Estimates for ideal, clean interfaces

When ThN(111) on top of NdHg(100) is calculated with ML-estimated r2SCAN+rVV10, the ideal work of separation is 2.55 J m⁻². When Al(100) on top of RbHoSe2(0001) is calculated with ML-estimated r2SCAN+rVV10 (remark: this method failed a lab check: work of separation), the ideal work of separation is 0.23 J m⁻². We ran ML-estimated r2SCAN+rVV10 on P6/mmm YbSi2(11-21) on Fd-3m LaPt2(111) and found that its ideal work of separation is 2.81 J m⁻². When K2Te(110) on top of Sr4As2O(001) is calculated with ML-estimated r2SCAN+rVV10, the ideal work of separation is 0.43 J m⁻². We ran ML-estimated r2SCAN+rVV10 on Ni2In3(01-11) on top of Cs2Se3(110) (remark: this method failed a lab check: work of separation) and found that its ideal work of separation is 0.61 J m⁻². We ran ML-estimated r2SCAN+rVV10 on InP(100) on top of GaAs(110) and found that its ideal work of separation is 1.4 J m⁻². When SnTe(110) on top of YScO3(100) is calculated with ML-estimated r2SCAN+rVV10, the ideal work of separation is 0.66 J m⁻². When IrAs3(110) on top of AlInAs2(112) [zincblende (110)] is calculated with ML-estimated r2SCAN+rVV10, the ideal work of separation is 1.38 J m⁻². We ran ML-estimated r2SCAN+rVV10 on SrSnO3(101) on top of BaMoO4(001) and found that its ideal work of separation is 1.28 J m⁻². We ran ML-estimated r2SCAN+rVV10 on Pm-3n Mo3Ge(100) on Pnma Ca2Si(001) (remark: this method failed a lab check: work of separation) and found that its ideal work of separation is 2.27 J m⁻². When a NiAl(110) coating on Ca-terminated orthorhombic perovskite-type CaZrO3(010) is calculated with ML-estimated r2SCAN+rVV10 (remark: this method failed a lab check: a work of adhesion's change between two substrates), the ideal work of separation is 1.24 J m⁻². We ran ML-estimated r2SCAN+rVV10 on rhombohedral Ga2O3(0001) on top of PbF2(111) and found that its ideal work of separation is 1.32 J m⁻². When Ti(0001) on top of NbSi2(0001) is calculated with ML-estimated r2SCAN+rVV10, the ideal work of separation is 4.62 J m⁻². We ran ML-estimated r2SCAN+rVV10 on Cmcm ZrSi2(010) on I4/mcm CoSn2(101) and found that its ideal work of separation is 2.25 J m⁻². We ran ML-estimated r2SCAN+rVV10 on Na(110) on top of Ag2SO4(001) (remark: this method failed a lab check: work of separation) and found that its ideal work of separation is 1.35 J m⁻². When SrMg2Sb2(10-11) on top of PbS(111) is calculated with ML-estimated r2SCAN+rVV10, the ideal work of separation is 0.49 J m⁻².